Approximate values from a learned model (not calculations).

ML-r2SCAN+rVV10 gives the (310) surface plane of Ga2Se5 in I4/m, no. 87 (from the bulk band edges) an ionization potential of 5.96 eV.

ML-HSE06 predicts that the (0001) surface plane of Mg7Be16N15 in P-31m, no. 162 (from the bulk band edges) has an ionization potential of 3.71 eV.

ML-r2SCAN+rVV10 gives the (10-1) surface plane of Ga4SnTe7 in Pc, no. 7 (from the bulk band edges) an ionization potential of 5.19 eV.

ML-HSE06 gives the (11-23) surface plane of Mg2Pd3Ti2O12 in R-3, no. 148 (from the bulk band edges) an ionization potential of 8.15 eV.

ML-r²SCAN predicts that the (0001) surface plane of Cs3(PuO3)F in R-3c, no. 167 (from the bulk band edges) has an ionization potential of 2.15 eV.

ML-r²SCAN predicts that the (100) surface of C10H10O4 in P21/c (from the bulk band edges) has an ionization potential of 5.59 eV.

ML-HSE06 gives the (001) surface plane of Pr3PaO7 in Cmcm, no. 63 (from the bulk band edges) (remark: 4f levels left out) an ionization potential of 5.98 eV.

ML-HSE06 predicts that the (10-14) surface plane of MnZrO3 in R-3c, no. 167 (from the bulk band edges) has an ionization potential of 6.48 eV.

ML-HSE06 gives the (100) surface of Si6H6Cl2FeN2S2 in C2/c (from the bulk band edges) an ionization potential of 5.29 eV.

ML-r²SCAN gives the (0001) surface plane of KRuF6 in R-3, no. 148 (from the bulk band edges) an ionization potential of 8.29 eV.

ML-r²SCAN predicts that the (11-20) surface plane of BaZn3BGaO7 in P6_3mc, no. 186 (from the bulk band edges) has an ionization potential of 6.39 eV.

ML-r²SCAN gives the (10-10) surface plane of Ba2OsO4 in P-62m, no. 189 (from the bulk band edges) an ionization potential of 2.31 eV.